ZrSiS/1L-α-In2Se3 (octahedral In down) contact | ML-r2SCAN+rVV10 with HSE06 band edges (remark: this method failed a lab check) | ΦBn -0.18 eV
Al(110)/1L-WSSe (S side down) contact | ML-r2SCAN+rVV10 with HSE06 band edges (remark: this method failed a lab check) | ΦBn 0.31 eV
Ru(0001)/1L-PtS2 contact | ML-r2SCAN+rVV10 with HSE06 band edges (remark: this method failed a lab check) | ΦBn 1.26 eV
VN(100)/1L-WSi2N4 contact | ML-r2SCAN+rVV10 with HSE06 band edges (remark: this method failed a lab check) | ΦBn 0.68 eV
Pd(111)/1L-SnO contact | ML-r2SCAN+rVV10 with HSE06 band edges (remark: this method failed a lab check) | ΦBn 1.89 eV
TiS2/1L-ZrSe2 contact | ML-r2SCAN+rVV10 with HSE06 band edges (remark: this method failed a lab check) | ΦBn 0.88 eV
NbS2/1L-PtTe2 contact | ML-r2SCAN+rVV10 with HSE06 band edges (remark: this method failed a lab check) | ΦBn 1.03 eV
In(001)/1L-MoS2 contact | ML-r2SCAN+rVV10 with HSE06 band edges (remark: this method failed a lab check) | ΦBn 0.34 eV
TiSe2/1L-arsenene contact | ML-r2SCAN+rVV10 with HSE06 band edges (remark: this method failed a lab check) | ΦBn 1.67 eV
monolayer WSSe (Se side down) on Ta(100) | ML-r2SCAN+rVV10 with HSE06 band edges (remark: this method failed a lab check) | ΦBn 0.71 eV
Bi(0001)/1L-GaSe contact | ML-r2SCAN+rVV10 with HSE06 band edges (remark: this method failed a lab check) | ΦBn 0.64 eV
Al(111)/1L-WSSe (S side down) contact | ML-r2SCAN+rVV10 with HSE06 band edges (remark: this method failed a lab check) | ΦBn 0.38 eV